Surrogate-model predictions (not calculations):

| Crystal | Functional | Electron barrier [eV] |
|---|---|---|
| Ru (0001) bonded to PbF₂ (111) | ML-r2SCAN+rVV10 with HSE06 band edges | 2.38 |
| Ru (0001) bonded to LaInO₃ (010) | ML-r2SCAN+rVV10 with HSE06 band edges | 1.85 |
| Sc (0001) bonded to La₂O₃ (0001) | ML-r2SCAN+rVV10 with HSE06 band edges | 0.76 |
| Ir(111) on In2O3(11−20) (corundum structure) | ML-r2SCAN+rVV10 with HSE06 band edges | -0.07 |
| Cu (001) bonded to Si₂N₂O (010) | ML-r2SCAN+rVV10 with HSE06 band edges | 4.20 |
| Ir(111) on GaN(10−10) (wurtzite structure) | ML-r2SCAN+rVV10 with HSE06 band edges | 1.67 |
| Be (0001) bonded to Zr-terminated CaZrO₃ (010) | ML-r2SCAN+rVV10 with HSE06 band edges | 2.20 |
| CuAu (101) bonded to Y₂Si₂O₇ (110) | ML-r2SCAN+rVV10 with HSE06 band edges | 2.89 |
| Zr (0001) bonded to Si₂N₂O (010) | ML-r2SCAN+rVV10 with HSE06 band edges | 3.42 |
| Sb (0001) bonded to SrMoO₄ (112) | ML-r2SCAN+rVV10 with HSE06 band edges | 1.27 |
| Li (110) bonded to CaO (110) | ML-r2SCAN+rVV10 with HSE06 band edges | 1.21 |
| Ag (111) bonded to YPO₄ (100) | ML-r2SCAN+rVV10 with HSE06 band edges | 3.57 |
| Al₃Sc (111) bonded to NaCl (110) | ML-r2SCAN+rVV10 with HSE06 band edges | 2.40 |
| Sb (0001) bonded to Sr-terminated SrHfO₃ (010) | ML-r2SCAN+rVV10 with HSE06 band edges | 3.81 |
| Al (001) bonded to Sr-terminated SrZrO₃ (101) | ML-r2SCAN+rVV10 with HSE06 band edges | 0.88 |
| Pb (111) bonded to brookite-type TiO₂ (110) | ML-r2SCAN+rVV10 with HSE06 band edges | 0.43 |
| Co (0001) bonded to Li₂O (111) | ML-r2SCAN+rVV10 with HSE06 band edges | 5.21 |
| Y (0001) bonded to Nb₂O₅ (111) | ML-r2SCAN+rVV10 with HSE06 band edges | 0.31 |
| TiAl (101) bonded to diamond-type C (110) | ML-r2SCAN+rVV10 with HSE06 band edges | 4.19 |
| Cu₃Au (111) bonded to CaTiO₃ (001) | ML-r2SCAN+rVV10 with HSE06 band edges | 0.36 |
| CoAl(110) on MgCO3(10−14) (calcite structure) | ML-r2SCAN+rVV10 with HSE06 band edges | 2.74 |
| CoAl (110) bonded to ZnAl₂O₄ (001) | ML-r2SCAN+rVV10 with HSE06 band edges | 2.46 |
| Cu (001) bonded to ThO₂ (111) | ML-r2SCAN+rVV10 with HSE06 band edges | 2.36 |
| Rh (001) bonded to Zr-terminated CaZrO₃ (010) | ML-r2SCAN+rVV10 with HSE06 band edges | 2.73 |
| CuAu (101) bonded to CeO₂ (110) | ML-r2SCAN+rVV10 with HSE06 band edges | 1.07 |
| Sc (0001) bonded to LiTaO₃ (112̄0) | ML-r2SCAN+rVV10 with HSE06 band edges | 0.73 |
| Au (111) bonded to ZnF₂ (110) | ML-r2SCAN+rVV10 with HSE06 band edges | 1.50 |
| TiAl (101) bonded to Y₂SiO₅ (001) | ML-r2SCAN+rVV10 with HSE06 band edges | 2.40 |
| Ir (001) bonded to NaF (001) | ML-r2SCAN+rVV10 with HSE06 band edges | 4.92 |
| W(110) on ZnTiO3(0001) (ilmenite structure) | ML-r2SCAN+rVV10 with HSE06 band edges | 1.09 |
| Pb (111) bonded to BeAl₂O₄ (101) | ML-r2SCAN+rVV10 with HSE06 band edges | 4.52 |
| Ni (111) bonded to bixbyite-type In₂O₃ (110) | ML-r2SCAN+rVV10 with HSE06 band edges | -0.11 |